Ta₂SnO₆ in Pnma, V_Sn migration, ion charge: 2, path: the easiest
functional: ML-r2SCAN on a learned potential's paths
migration barrier: 1.74 eV

Ti₂Sr₂BaGeO₉ in P4/mmm, V_O migration, ion charge: -2, path: the easiest
functional: ML-HSE06 on a learned potential's paths
migration barrier: 0.57 eV

Ga₃CuPr in I4mm, V_Ga migration, path: the easiest
functional: ML-r2SCAN on a learned potential's paths
migration barrier: 0.46 eV

NaAs2 in P21/c, Na migration by the interstitial mechanism, path: the easiest
functional: ML-r2SCAN on a learned potential's paths
migration barrier: 0.17 eV

W₂CuSc₃O₁₁ in C222₁, V_Sc migration, ion charge: 1, path: the easiest
functional: ML-r2SCAN on a learned potential's paths
migration barrier: 1.98 eV

AlBeY₂BO₇ in P2₁, V_Y migration, ion charge: 1, path: the easiest
functional: ML-r2SCAN on a learned potential's paths
migration barrier: 3.00 eV

lanthanum aluminate in Pnma, V_O migration, ion charge: -2, path: the easiest
functional: ML-r2SCAN+U on a learned potential's paths
migration barrier: 0.48 eV

Nb4AuC2 in Cmcm, Au migration by the vacancy mechanism, path: the easiest
functional: ML-r2SCAN on a learned potential's paths
migration barrier: 1.77 eV